Compound, Space group, Theory, Shear modulus [GPa]
Ti6Ru8Sb3, No. 6, ML-r2SCAN meta-GGA, 92